Approximate values from a learned model for materials that may not exist (not simulated directly)

ML-r2SCAN meta-GGA gives the (2 0 1) surface plane of orthorhombic MoRhSi (molybdenum rhodium silicide) (Pnma) a work function φ of 4.5 eV.